crystal & space group & system & theory & remark & result \\
\hline
In (101) deposited on RuO$_2$ (100) & - & - & ML-r²SCAN+rVV10 & this method failed a lab check & work of separation 1.79 J/m² \\
ZnAg$_2$GeS$_4$ & Pc, monoclinic & (011) facet & ML-r2SCAN & - & ionization energy 5.90 eV \\
Pb$_{0.5}$Ca$_{0.5}$TiO$_3$/Na$_{0.5}$K$_{0.5}$SbO$_3$ heterojunction, strained to PbZrO$_3$ (001) & - & - & an ML model of a dielectric-dependent hybrid + spin-orbit coupling & this method failed a lab check & electron barrier from the first layer into the second -1.92 eV \\
AlYSr$_2$Te$_5$ & Cmc2$_1$, orthorhombic & - & ML-r2SCAN & - & electron effective mass 0.41 electron masses \\
Zn (0001) deposited on Ni$_2$Si (101) & - & - & ML-r²SCAN+rVV10 & this method failed a lab check & work of separation 2.37 J/m² \\
Sc2ZrAgO & P4/mmm & - & ML-HSE06 & - & predicted band gap 0.00 eV \\
amorphous SiO2/HfO2 with an oxide layer of 50% Be and 50% Ce & - & - & ML-r2SCAN & a learned potential made the glass; this method failed a lab check; the HfO2 is largely crystalline & threshold shift -0.318 V \\
single-layer ZrS$_2$ on a Ta$_2$Se electrode & - & - & ML-r²SCAN+rVV10 & - & unrelaxed work of separation 0.43 J/m² \\
InCl3 & C2/m & - & ML-r²SCAN+rVV10 & - & electron effective mass 0.58 electron masses \\
a-B–H (67 at.% B and 33 at.% H, ρ = 1.469 g/cm³) & - & - & ML-r²SCAN+rVV10 & a learned potential made the glass & formation energy 0.08 eV/atom \\
a-Sb$_{0.71}$Se$_{0.29}$ & - & - & ML-r²SCAN with HSE06's shift & a learned potential made the glass; this method failed a lab check & predicted Tauc gap 0.35 eV \\
Cu$_6$SrSi$_2$ & Cmcm, orthorhombic & (100) facet & ML-r2SCAN & - & surface energy 1.28 J/m² \\
Zn$_3$Ti$_3$N & Fd-3m, cubic & (331) facet & ML-r2SCAN & - & surface energy 2.09 J/m² \\
a-Hf$_{0.71}$Ti$_{0.21}$Al$_{0.08}$O$_{1.96}$ & - & - & ML-r2SCAN & a learned potential made the glass & static dielectric constant 20.1 \\
Cr & Im-3m, cubic & isolated Pt impurity & ML-r2SCAN & - & heat of solution from its element -0.20 eV \\
SnBeCs$_2$Te$_4$ & I-42m, tetragonal & temperature: 300 & ML-r²SCAN+rVV10 & - & mean lattice thermal conductivity with one isotope of each element at 300 K by the Boltzmann equation in r2SCAN 1.21 W/(m K) \\
GeBr$_2$ & R-3m, rhombohedral & - & ML-r²SCAN+U+rVV10 & - & electron effective mass 0.38 electron masses \\
amorphous Zr$_{0.44}$Ta$_{0.22}$B$_{0.34}$ alloy & - & - & ML-r2SCAN & a learned potential made the glass & formation energy -0.22 eV/atom \\
amorphous Si52In35Ti13 oxide & - & - & ML-HSE06 & a learned potential made the glass & predicted gap with tail states 4.52 eV \\
Fe$_3$Ga$_7$Mn$_7$Si$_{10}$Ge & P4/mmm, tetragonal & (112) facet & ML-r2SCAN & - & work function 4.54 eV \\
a-Al$_{0.59}$Hf$_{0.28}$Ta$_{0.13}$O$_{1.77}$ & - & - & ML-r²SCAN with HSE06's shift & a learned potential made the glass; this method failed a lab check & predicted Tauc gap 5.15 eV \\
In$_6$CuNiBa$_2$ & R-3m, rhombohedral & - & ML-r²SCAN, quasi-harmonic to first order & - & mean linear thermal expansion at 300 K by r2SCAN 17.2 10⁻⁶/K \\
Bi$_2$Ta$_2$MgSrBa$_2$O$_{12}$ & Pc, monoclinic & - & ML-r2SCAN & - & formation energy -2.76 eV per atom \\
AlSb$_{0.875}$As$_{0.125}$/Al$_{0.6875}$In$_{0.3125}$As heterojunction, strained to AlAs$_{0.75}$Sb$_{0.25}$ (001) & - & - & ML-HSE06 + spin-orbit coupling & this method failed a lab check & hole barrier from the first layer into the second 0.83 eV \\